Estimates from a network trained on simulations for known or invented materials:

With ML-DFT-r2SCAN, we obtain for Na4MgGe2S6 (space group C2) a mass per unit volume of 2.73 g/cc.
Calculations on SrVCO5 (space group Pnma) with ML-DFT-HSE06 yield an estimated direct band gap of 3.48 eV.
Calculations on trigonal Sc₂ZrZn₃ (space group P-3m1) with ML-DFT-r2SCAN yield a cohesive energy (E_coh) of 3.35 eV per atom.
Calculations on tetragonal Ca₂HgN₂ (space group I4/mmm) with ML-DFT-r2SCAN yield a cohesive energy (E_coh) of 3.52 eV per atom.
With ML-DFT-r2SCAN, we obtain for orthorhombic Y₂NbZn₃ (space group Cmmm) a mass per unit volume of 6.41 g/cc.
With ML-DFT-r2SCAN, we obtain for LaAu2GaGe (space group P4/nmm) an Im ε_inter at ħω = 0.5 eV of 49.
With ML-r2SCAN with HSE06 band edges, we obtain for a Zr₅Ge₃/gallium phosphide (001) stack (remark: this method failed a lab check) a hole barrier height of 1.19 eV.
With ML-DFT-r2SCAN, we obtain for cubic HfMg₂Se₃S (space group Fd-3m) an estimated hydrostatic deformation potential of the lowest direct gap (dE/d ln V) of 1.19 eV.
With ML-r2SCAN+rVV10, we obtain for amorphous Si43Zr23Ge18Ta16 oxide (remark: a learned potential made the glass) a mean number of nearest neighbours around a cation of 4.64.
Calculations on the interface of Al₀.₈₇₅Ga₀.₁₂₅As₀.₉₃₇₅P₀.₀₆₂₅ with GaAs₁₋ₓPₓ (x = 0.5) (substrate: GaAs(001)) with ML-HSE06+SOC yield an estimated band gap of Al₀.₈₇₅Ga₀.₁₂₅As₀.₉₃₇₅P₀.₀₆₂₅ of 1.98 eV.
Calculations on monoclinic C₁₄H₁₀IN (space group Cc) with ML-r2SCAN+rVV10 yield a modulus of hydrostatic compression of 9 GPa.
With ML-DFT-r2SCAN, we obtain for orthorhombic Hf₂Cu₂Sn₃ (space group Cmcm) a minimum plasma energy ħω_p of 2.18 eV.